Surrogate-model predictions

estimated r2SCAN+rVV10 run on P3121 Se(10-10) on P-3c1 Mg4Nb2O9(0001) finished: work of separation = 0.52 J/m²